{"compound": "zinc metaborate(110) slab", "space_group": "No. 82", "method": "ML-r2SCAN meta-GGA", "surface energy [J/m^2]": 1.2}